Every entry in this file is a machine-learned estimate of what the listed functional would return, not a calculated or measured result. Some random noise has been added.

According to ML-estimated r2SCAN, the interface segregation energy (lowest-energy interface site minus semiconductor bulk site) for the B_Si substitutional defect placed at the CaSi-on-Si(110) interface (remark: an idealized interface) equals -0.5 eV.
We consider zinc-blende GaP with one Co atom in an interstitial position sitting right next to a single Li interstitial (remark: all defects neutral), for which the ML-estimated HSE06 defect-pair binding energy is 0.8 eV.
Evaluating the segregation energy for an interface between Nb3Ge and Ge(111) containing the Ni interstitial (remark: an idealized interface) with ML-estimated r2SCAN gives -1.90 eV.
We report the ML-estimated HSE06 total vacancy-dopant binding energy for the In4V cluster in silicon (remark: all defects neutral) as 6.56 eV.
ML-estimated r2SCAN | the Nb3Ge/Si(111) heterointerface hosting the Ru interstitial (remark: an idealized interface) | segregation energy (energy change on moving the dopant from inside the semiconductor to its most stable interface site) | about -2.72 eV
For a system consisting of the Cu(111)/molybdenum disilicide-type WSi2(001) interface after the addition of C at 0.60 monolayer coverage (remark: this method has passed no lab check, and failed one on pairs that react), the ML-estimated r2SCAN+rVV10 relaxed separation work (lower of the values for leaving the impurity on the film or on the substrate) is 1.84 J/m².
For Au(111) on Si-ended X1 oxyorthosilicate-type La2SiO5(010) with S at a dose of 8.9e14 cm^-2 where the two meet (remark: not checked against measurements), we find the ML-estimated r2SCAN work of separation to be 0.2 J/m².
Modelling the Rh2Sb (relaxed from COD 7222905)/Si(001) heterointerface hosting B substituting for Si (remark: an idealized interface) with ML-estimated r2SCAN, one finds that the interface segregation energy (lowest-energy interface site minus semiconductor bulk site) is about -0.4 eV.
What does ML-estimated r2SCAN give for the interface segregation energy of the NiGe/SiGe(001) interface with interstitial Ta (remark: an idealized interface)? -2.30 eV.
ML-estimated r2SCAN predicts the energy of segregation (dopant at the optimal interface site minus dopant in the semiconductor) for Cl at an interstitial site at the junction of Al and Ge(001) (remark: an idealized interface) to be -2.72 eV.
In the ML-estimated HSE06 description of a defect pair in Si with the Ti_Si substitutional defect next to substitutional Nb, the pairing energy (isolated neutral defects minus neutral pair, positive if bound) is about 2.0 eV.
With the ML-estimated HSE06 functional, the pair binding energy (neutral charge states, negative if unbound) for tetragonal SrTiO3 containing Br at a site normally held by O and the Nb interstitial as nearest neighbours works out to -0.79 eV.
The ML-estimated HSE06 prediction for the association energy (energy released on pairing, with all species neutral) of substitutional Pt on the Ti site and the Ta interstitial on neighbouring sites in anatase TiO2 is 4.7 eV.
The ML-estimated HSE06 prediction for the pair binding energy (neutral charge states, negative if unbound) of Br on a host lattice site adjacent to an extra Li atom between lattice sites in germanium is 1.2 eV.
Turning to N at a site normally held by O and one Pt atom in an interstitial position side by side in anatase TiO2, the ML-estimated HSE06 binding energy (cost of moving the two defects far apart, all species neutral) amounts to 3.3 eV.
In this work, the segregation energy for Pt3Pb on Si(001) with the Ti interstitial at the interface (remark: an idealized interface) at the ML-estimated r2SCAN level is -2.0 eV.
Note on S substituting for O and the Zr-on-In substitution in adjacent positions in the InGaZnO4 lattice (remark: all defects neutral): pairwise binding energy with ML-estimated HSE06 is about 0.0 eV.
Checked the ML-estimated r2SCAN segregation energy per atom (most stable interface position minus a position inside the semiconductor) for ZrC on SiGe(001) with the Pd_i defect at the interface (remark: an idealized interface) and got about -2.1 eV.
